Estimates, from a fitted model

Columns: ML-estimated enthalpy of formation from the elements [eV/atom]; ML-estimated Debye temperature [K]; ML-estimated room-temperature thermal conductivity [W/(m K)]
Nb3 S1 | -0.59, 370, 8
iodine(I) fluoride (space group C2/c, monoclinic) | -0.86, 140, 1.3
TiMn | -0.27, 430, 23
Ba1 O4 Y2 | -3.68, 430, 2.6
Ce1 S12 Yb7 | -2.20, 270, 1.3
H4 Zr1 | -0.33, 570, 14
Ir0.2Cr0.8O2 | -1.81, 610, 11
As1 La3 P4 | -1.32, 300, 1.6
Mn0.2TeZn0.8 | -0.57, 210, 3.9
O3 Sr1 W1 | -2.58, 440, 46
Ir3 Nd4 Ti8 | -0.44, 230, 5.1
AgNi | 0.15, 290, 80
Bi1 Co3 (space group R-3m, rhombohedral) | 0.15, 250, 12
Fe7 O3 | -0.72, 330, 10
O8 Si3 Zn2 (space group C2/c, monoclinic) | -2.73, 580, 4.0
Sn24 Yb5 | -0.35, 190, 23
H1 N3 | 0.43, 270, 3.2
Br1 Na1 O25 Ti12 | -3.15, 560, 2.9
H4 Sn4 (space group Pmna, orthorhombic) | 0.15, 200, 9
Ca3 Gd1 | -0.01, 190, 12
Cs4Cr4WO14 | -2.19, 230, 1.3
Cu3LaO7Sr2 | -2.12, 420, 6.8
Br1 S1 Sm1 | -2.32, 200, 1.3
Cr1 Ge2 | -0.04, 470, 3.9
Au1 C1 N1 Si1 (space group C2/c, monoclinic) | -0.11, 250, 9
La4Zr3Fe6O18 | -2.88, 420, 2.1
SmEuO3 | -3.64, 380, 3.7
Br2 O1 Ru1 | -0.68, 190, 3.1
Mg1 O13 W6 | -2.09, 440, 6.5
I2 Pb2 S1 (space group R-3m, rhombohedral) | -0.56, 120, 0.44
Co2 Ge1 O5 | -1.56, 520, 7.2
La4As3 | -1.47, 230, 2.3